Cu₂CdCTeSe₃ [Cm, no. 8], v_Cu migration, ion charge: 1, path: the easiest by ML-r²SCAN on a learned potential's paths => activation barrier for hopping 0.63 eV
Ge₄Te₃S [C2/m, no. 12], v_S⁰ defect, S-rich chemical potentials by ML-r2SCAN => energy of formation 1.86 eV
TlLuSnS₃ [P2₁/m, no. 11] by ML-r²SCAN+rVV10 => mh* 0.57 mₑ
ZrMg₃ [Fm3̄m, no. 225], v_Zr⁰ defect, Zr-rich chemical potentials by ML-r2SCAN => energy of formation 1.29 eV